formula  symmetry  theory  result
PrAlPt$_{2}$  Cmcm  ML-r²SCAN  plasma energy 4.2 eV
Ga<sub>3</sub>AgCa<sub>3</sub>Ge<sub>2</sub>  P-62m, No. 189  ML-r²SCAN  plasma energy 3.2 eV
Ga<sub>8</sub>Co<sub>3</sub>Sc<sub>3</sub>  Immm, No. 71  ML-r²SCAN  plasma energy 2.5 eV
Al<sub>3</sub>ScHf<sub>2</sub>  R-3m, No. 166  ML-r²SCAN  plasma energy 3.1 eV
SrScPd2  P4/mmm  ML-r²SCAN  plasma energy 5.1 eV
TiAuPtTe<sub>6</sub>  P312, No. 149  ML-r²SCAN  plasma energy 2.8 eV
Hf3Ni8Rh  R3m  ML-r²SCAN  plasma energy 2.4 eV
NiGe<sub>2</sub>IrSe<sub>7</sub>  R-3, No. 148  ML-r²SCAN  plasma energy 1.5 eV
IrRuSrB<sub>2</sub>  I4/mmm, No. 139  ML-r²SCAN  plasma energy 3.8 eV
AlRe<sub>2</sub>Si<sub>3</sub>  P4mm, No. 99  ML-r²SCAN  plasma energy 3.9 eV
SnGa<sub>2</sub>Ca<sub>2</sub>  Cmmm, No. 65  ML-r²SCAN  plasma energy 5.3 eV
V5MnSi2  P-4m2  ML-r²SCAN  plasma energy 2.5 eV
Ag<sub>3</sub>Al<sub>3</sub>Yb<sub>8</sub>Ge<sub>10</sub>  P-1, No. 2  ML-r²SCAN  plasma energy 1.7 eV
InMgY<sub>3</sub>  Cmcm, No. 63  ML-r²SCAN  Drude plasma frequency calculated with r2SCAN 2.1 eV
Ni<sub>12</sub>Ga<sub>18</sub>Y<sub>10</sub>Ca<sub>5</sub>  Pmm2, No. 25  ML-r²SCAN  plasma energy 2.7 eV
Pd<sub>2</sub>RhFe<sub>3</sub>  P4/mmm, No. 123  ML-r²SCAN  plasma energy 5.6 eV
OZnIn  P-62m, No. 189  ML-r²SCAN  plasma energy 4.5 eV
Rh7Ir2  P-31m  ML-r²SCAN  plasma energy 8.5 eV
GaW<sub>4</sub>Ta<sub>5</sub>  P4/mmm, No. 123  ML-r²SCAN  plasma energy 4.5 eV
Ni<sub>3</sub>ScP<sub>2</sub>  C2/m, No. 12  ML-r²SCAN  plasma energy 2.4 eV
N4AuGe6Si  I-4m2  ML-r²SCAN  plasma energy 2.9 eV
Pt<sub>2</sub>SrSb  Pmmn, No. 59  ML-r²SCAN  plasma energy 4.1 eV
Co<sub>2</sub>W<sub>2</sub>Hf<sub>2</sub>C  C2/m, No. 12  ML-r²SCAN  plasma energy 2.9 eV
TiNb3Fe8  R3m  ML-r²SCAN  plasma energy 3.1 eV